Wherever a method is named below, the value is a machine-learned estimate of what it would give, not a calculation or measurement. Some random noise has been added.

With the ML-estimated r2SCAN functional, the bulk-to-interface transfer energy (dopant energy at the best interface site minus that in the semiconductor) for substitutional zinc at the ScGe/Si(110) interface (remark: an idealized interface) works out to -2.1 eV.
System: the S_Si substitutional defect at an interface site in the a-Hf0.5Zr0.5O1.45N0.36/Si(100) stack (remark: an idealized interface; a learned potential made the glass); functional: ML-estimated r2SCAN; segregation energy (final minus initial energy as the dopant leaves the semiconductor interior for the best interface site): -1.8 eV.
ML-estimated r2SCAN predicts the interfacial segregation energy for a substitutional arsenic atom at the interface between Ga and Si(110) (remark: an idealized interface) to be -1.06 eV.
Applied to a single aluminum atom replacing Si at the boundary between Si(100) and a film of Hf2Cu (remark: an idealized interface), ML-estimated r2SCAN gives the segregation energy as -1.36 eV.
